{"compound": "monoclinic AlSnVF6", "space_group": "C2, monoclinic", "method": "ML-r2SCAN+U and HSE06", "static dielectric constant ε_0": 13.6}
{"compound": "PdBi2 on CdSe(10-10)", "method": "ML-r²SCAN", "interface energy per unit area [J/m^2]": 0.48}
{"compound": "amorphous indium tantalum tungsten oxide (Ta/(In+Ta+W) = 0.4, W/(In+Ta+W) = 0.12)", "method": "ML-r²SCAN", "remark": "a learned potential made the glass", "static k value": 16.9}
{"compound": "a-SiTaON (20 at.% Si, 15.1 at.% Ta, 39.6 at.% O and 25.3 at.% N)", "method": "an ML model of a learned potential", "specific mass [g/cm^3]": 5.03}
{"compound": "C11H9N3O4", "space_group": "P21/m", "system": "neutral H vacancy, H-rich", "method": "ML-r2SCAN+rVV10", "energy of formation [eV]": 1.84}
{"compound": "InAs/Zn0.25Cd0.125Mg0.625Se heterojunction, strained to InP (001)", "method": "ML-HSE06 with spin–orbit coupling", "remark": "this method failed a lab check", "VBO (first layer − the second layer) [eV]": 1.53}
{"compound": "tetragonal magnesium metal", "space_group": "I4/mmm, tetragonal", "system": "dilute P dopant", "method": "ML-r²SCAN", "dissolution energy from the elemental solute [eV]": -0.74}
{"compound": "rhombohedral Fr3WO3F3", "space_group": "R3, rhombohedral", "method": "ML-r²SCAN", "m_h* [m_e]": 14.2}
{"compound": "RuSi/a-Al2O3 stack", "method": "ML-r²SCAN", "remark": "a learned potential made the glass; this method failed a lab check", "effective work function (EWF) [eV]": 4.31}
{"compound": "film of hexagonal WC(11-20) on hexagonal MoSe2(0001)", "method": "ML-r2SCAN+rVV10 with HSE06 band edges", "remark": "this method failed a lab check", "n-type Schottky barrier height [eV]": 0.52}
{"compound": "NiCo3", "space_group": "Pm-3m", "system": "(111) surface", "method": "ML-r²SCAN", "workfunction [eV]": 5.02}
{"compound": "triclinic Y12Ge3Se11S6", "space_group": "P-1, triclinic", "method": "ML-r2SCAN+rVV10", "predicted E_gap [eV]": 0.28}
{"compound": "BaAl4SnTe8", "space_group": "C2", "system": "(10-3) surface", "method": "ML-r2SCAN+rVV10", "ionization potential (IP) [eV]": 5.34}
{"compound": "monoclinic TaSe3(001)/tetragonal CuAu(101) interface", "method": "ML-r2SCAN+rVV10", "remark": "this method failed a lab check", "ideal work of separation [J/m^2]": 0.95}
{"compound": "amorphous lutetium silicon phosphorus oxide (Si/(Lu+Si+P) = 0.41, P/(Lu+Si+P) = 0.17)", "method": "ML-r2SCAN+rVV10", "remark": "a learned potential made the glass", "ΔE_f [eV/atom]": -3.20}
{"compound": "Ru5Rh4", "space_group": "I4/mmm", "system": "(110) surface", "method": "ML-r²SCAN", "workfunction [eV]": 4.66}